ML-r2SCAN with HSE06 band edges gives C on As's site in FeAs2 (Pnnm) (in the growth that favours it most) (remark: further charges may be stable) a formation energy ΔE_f with the Fermi level at the center of the bandgap of 3.44 eV.
ML-r2SCAN+rVV10 predicts that CaY6Sb2MgSe6 (Fm-3m) has a modulus of rigidity of 42.1 GPa.
ML-r2SCAN meta-GGA gives the neutral point defect Vac_Ag in Ag₂TeO₄ (Fddd) (at the Ag-rich extreme) a defect formation energy of 0.92 eV.
ML-HSE06 hybrid DFT gives TlCu₂Te₃ (Cc) an estimated band gap of 0.00 eV.
ML-r2SCAN+U gives Zn₂TiWO₆ (R3) (remark: without LO-TO splitting) a highest-frequency Γ mode without LO–TO splitting of 771 1/cm.
ML-r2SCAN meta-GGA predicts that Al₂Ga₂TeSe₄S (I4₁md) has a bulk modulus B of 27.8 GPa.
ML-r2SCAN with HSE06 band edges gives the point defect Vac_Fe in NiFe₃O₆ (P2₁) (remark: further charges may be stable) a (0/−1) CTL above the VBM of 0.85 eV.
ML-r2SCAN+rVV10 predicts that Ge₀.₄₇Si₀.₂₂P₀.₀₅S₀.₂₆ glass (remark: a learned potential made the glass) has a formation energy of -0.06 eV/atom.